Properties predicted by machine learning for materials that may not exist:

compound & symmetry & functional & predicted bandgap [eV] \\
\hline
AlBaH$_5$ & Pnma & ML-HSE06 & 3.75 \\
PtSbPS$_4$ & C2/m & ML-HSE06 & 1.42 \\
Si3Co4 & P31c & ML-evGW0 & 0.43 \\
Cu$_2$LiPSe$_4$ & P2$_1$2$_1$2$_1$ & ML-DD-RSH-CAM with spin-orbit coupling & 2.16 \\
MgMn$_3$O$_4$ & Pmn2$_1$ & ML-G0W0 with spin-orbit coupling & 2.69 \\
Y8In3RuTa3MoO28 & P1 & ML-HSE06 & 2.21 \\
C$_6$H$_{12}$O & Pc & ML-HSE06 & 7.27 \\
AlMo$_5$C$_2$ & Immm & ML-HSE06 & 0.00 \\
Nb$_3$Li$_2$O$_3$ & Amm2 & ML-HSE06 & 0.00 \\
LaCoInO5 & Pmmm & ML-HSE06 & 1.39 \\
La36NbGd5O72 & P-1 & ML-HSE06 & 1.79 \\
MoOF$_4$ & Cmc2$_1$ & ML-HSE06+D3 & 5.40 \\
GaSr$_2$SbO$_6$ & C2/m & ML-HSE06 & 3.34 \\
Ta$_2$Ti$_2$Sr$_3$O$_{12}$ & Pn-3m & ML-HSE06 & 3.47 \\
Tl$_2$Sb$_4$S$_7$ & C2/c & ML-HSE06 with spin-orbit coupling & 1.85 \\
In2AtBr2Cl3 & Aem2 & ML-HSE06 & 2.46 \\
Ga$_3$Cu$_3$Si$_5$N$_8$S$_4$ & C2 & ML-HSE06 & 2.89 \\
Ru$_2$ZrO$_5$ & Cmcm & ML-HSE06 & 0.64 \\
Co$_4$MnTe$_{10}$ & Immm & ML-HSE06 & 0.00 \\
C$_{22}$H$_{40}$N$_{14}$S$_4$ & P-1 & ML-HSE06 & 3.77 \\
RbSbTeO6 & P312 & ML-HSE06 & 4.62 \\
Fr$_6$Br$_3$Cl$_2$ & C2/m & ML-HSE06 & 0.00 \\
PbTe$_5$O$_{11}$ & C2/c & ML-HSE06 & 4.23 \\
PbHgNpCl6 & P-31c & ML-HSE06 & 1.90 \\
Ag$_3$GaZn$_6$Al$_2$Se$_{12}$ & R-3m & ML-DD-r2SCANH with spin-orbit coupling & 1.25 \\
Ag$_6$Nb$_3$O$_2$F$_{17}$ & C222 & ML-GW (G0W0@r2SCAN) & 4.53 \\
Pt$_3$Se$_4$O$_{10}$Cl$_2$ & C2/m & ML-HSE06 & 2.86 \\
Fe3(BO3)2 & Pnnm & ML-HSE06 & 3.28 \\
Sc$_2$TlBiO$_6$ & R3 & ML-HSE06 & 2.93 \\
Nb$_8$Na$_7$KO$_{24}$ & P-1 & ML-DD-RSH-CAM with spin-orbit coupling & 5.59 \\
SiAsSb & Pmn2$_1$ & ML-HSE06 with spin-orbit coupling & 0.45 \\
MnCs$_2$Cl$_4$ & I4/mmm & ML-HSE06 & 5.47 \\